Estimates for ideal, clean interfaces

CoPt(001) on ZrIr3(100) | ML-predicted r2SCAN+rVV10 | work of interfacial separation: 4.97 J/m^2
Pm-3m BaMoO3(110) on P21/c Ca3WO6(001) | ML-predicted r2SCAN+rVV10 (remark: this method failed a lab check: work of separation) | work of interfacial separation: 1.69 J/m^2
P63/mcm Nb5N6(10-12) on Fm-3m Th(100) | ML-predicted r2SCAN+rVV10 | work of interfacial separation: 3.02 J/m^2
LaGa2(10-12) on AlB2(10-12) | ML-predicted r2SCAN+rVV10 | work of interfacial separation: 2.24 J/m^2
Fm-3m TiN(100) on P4/nmm PrOBr(001) | ML-predicted r2SCAN+rVV10 (remark: this method failed a lab check: work of separation) | work of interfacial separation: 0.48 J/m^2
ZrMo2(110) on GaF3(01-12) | ML-predicted r2SCAN+rVV10 (remark: this method failed a lab check: work of separation) | work of interfacial separation: 2.07 J/m^2
film of CuZn(110) on C54-type TiSi2(111) | ML-predicted r2SCAN+rVV10 (remark: this method has passed no lab check, and failed one on pairs that react) | work of separation (WoS): 2.32 J/m^2
P6/mmm NdGa2(10-12) on Fm-3m TaN(100) | ML-predicted r2SCAN+rVV10 | work of interfacial separation: 1.86 J/m^2
P63/mmc ZrNi3(0001) on P63/mmc VP(10-10) | ML-predicted r2SCAN+rVV10 | work of interfacial separation: 3.37 J/m^2
TiN(001) on V-ended V3Si(001) (A15 structure) | ML-predicted r2SCAN+rVV10 (remark: this method has passed no lab check, and failed one on pairs that react) | work of separation (WoS): 2.79 J/m^2
LuIr2(100) on Bi2Ru2O7(100) | ML-predicted r2SCAN+rVV10 | work of interfacial separation: 4.5 J/m^2
AlTi4N3(0001) on CaMg2As2(0001) | ML-predicted r2SCAN+rVV10 (remark: this method failed a lab check: work of separation) | work of interfacial separation: 1.92 J/m^2